{"formula": "InPu2I3(10-1) slab", "sg": "C2/m", "xc": "ML-r2SCAN+rVV10", "surface energy σ [J/m2]": 0.28}
{"formula": "Fr2RbTeH3S2O12", "sg": "P21", "xc": "ML-r2SCAN", "shear modulus of elasticity [GPa]": 10.4}
{"formula": "ZnGa5Al4", "sg": "I4", "xc": "ML-r2SCAN", "electron-phonon resistivity at 300 K [μΩ-cm]": 10.2}
{"formula": "Al6VCo3Ru5", "sg": "I-42m", "case": "V–Co exchange defect, charge: 0", "xc": "ML-r2SCAN", "energy cost of swapping two nearby atoms [eV]": 0.40}
{"formula": "Rb2Al2Sb3", "sg": "Pbca", "xc": "ML-r2SCAN+rVV10", "conduction-band effective mass [mₑ]": 0.65}
{"formula": "Os(0001) bonded to wurtzite-type BeO(10−10)", "xc": "ML-r2SCAN+rVV10", "remark": "this method failed a lab check", "separation work [J/m2]": 0.86}
{"formula": "NbRu(101)/TiTe2(0001) interface", "xc": "ML-r2SCAN+rVV10", "remark": "this method failed a lab check", "ideal work of separation (W_sep) [J/m2]": 1.70}
{"formula": "Rb8BaCd3SiGe3O16", "sg": "P-1", "xc": "ML-r2SCAN", "hole mass [mₑ]": 12.9}
{"formula": "RbGaGeAs4(001) slab", "sg": "Pnma", "xc": "ML-r2SCAN", "IP [eV]": 3.18}
{"formula": "K2Zn(H2V2O7)2·2H2O", "sg": "P-1", "case": "zinc-site manganese (Mn_Zn)", "xc": "ML-r2SCAN with HSE06 band edges", "remark": "further charges may be stable", "ε(0/+) − E_v [eV]": 2.33}
{"formula": "ordered ZnTe0.75S0.25(001) slab", "sg": "Pmn21", "xc": "ML-r2SCAN", "E_ad of H using r²SCAN [eV]": 1.43}
{"formula": "Pd", "sg": "I4/mmm", "case": "dilute solid solution of gadolinium", "xc": "ML-r2SCAN", "solution energy referenced to the solute's elemental chemical potential [eV]": -3.14}
{"formula": "a-Zn0.51Ge0.27Ga0.18W0.04O1.44", "xc": "ML-r2SCAN with HSE06's shift", "remark": "a learned potential made the glass; this method failed a lab check", "estimated Tauc band gap [eV]": 3.35}
{"formula": "Y on c-BN(001)", "xc": "ML-r2SCAN with HSE06 band edges", "remark": "this method failed a lab check", "n-type Schottky barrier [eV]": 3.45}
{"formula": "YScO3(100) deposited on Sr2NBr(10-14)", "xc": "ML-r2SCAN+rVV10 with HSE06 band edges", "valence-band edge of YScO3 above that of Sr2NBr [eV]": -2.49}
{"formula": "KZnPO4", "sg": "P21/c", "xc": "ML-r2SCAN", "conduction-band effective mass [mₑ]": 0.52}
{"formula": "Mg4V2O9", "sg": "Ibam", "case": "(121) surface, from the bulk band edges", "xc": "ML-r2SCAN", "IP [eV]": 7.42}
{"formula": "Se2TeO3", "sg": "P-1", "xc": "ML-r2SCAN+D4", "E_f [eV per atom]": -0.68}
{"formula": "Na2SiO3(110) slab", "sg": "Cmcm", "xc": "ML-r2SCAN+rVV10", "surface energy σ [J/m2]": 0.81}
{"formula": "RbNaScF5", "sg": "C2/c", "xc": "ML-HSE06, on the structure from r2SCAN", "ion-clamped dielectric constant from the HSE06 hybrid functional": 1.91}
{"formula": "Ni2HfSnO6", "sg": "R3", "xc": "ML-r2SCAN+U", "conduction-band effective mass [mₑ]": 0.42}
{"formula": "Co3BaSc2", "sg": "C2/m", "xc": "ML-r2SCAN", "E_f [eV per atom]": -0.02}
{"formula": "face-centered cubic Au", "case": "dilute solid solution of germanium", "xc": "ML-r2SCAN", "solution energy referenced to the solute's elemental chemical potential [eV]": 0.65}
{"formula": "MgCu", "sg": "P4/mmm", "xc": "ML-r2SCAN, quasi-harmonic to first order", "average linear CTE at 300 K (r2SCAN) [ppm/K]": 20.0}
{"formula": "Hf3Te2(001)/hexagonal MoS2(0001) interface", "xc": "ML-r2SCAN+rVV10 with HSE06 band edges", "remark": "this method failed a lab check", "n-type Schottky barrier [eV]": 0.37}
{"formula": "Al7O2F17", "sg": "C2/c", "xc": "ML-r2SCAN", "estimated bandgap [eV]": 6.44}
{"formula": "La2Bi(100) slab", "sg": "I4/mmm", "xc": "ML-r2SCAN", "surface energy σ [J/m2]": 0.80}
{"formula": "a-N23W55Zr22", "xc": "ML-r2SCAN", "remark": "a learned potential made the glass; the modulus is about 15% above a fully relaxed glass's", "Young's modulus of elasticity [GPa]": 202}
{"formula": "Pt3Ag4", "sg": "C2/m", "case": "(401) surface", "xc": "ML-r2SCAN", "WF [eV]": 4.86}
{"formula": "TiAs2O7", "sg": "C2/c", "case": "titanium-site aluminum (Al_Ti)", "xc": "ML-r2SCAN with HSE06 band edges", "remark": "further charges may be stable", "ε(-/0) − E_v [eV]": 1.24}
{"formula": "single-layer SnSe2/Td-WTe2 interface", "xc": "ML-r2SCAN+rVV10 with HSE06 band edges", "remark": "this method failed a lab check", "n-type Schottky barrier [eV]": 0.21}
{"formula": "W4FeSi", "sg": "P4/mcc", "xc": "ML-r2SCAN", "bulk modulus B [GPa]": 287}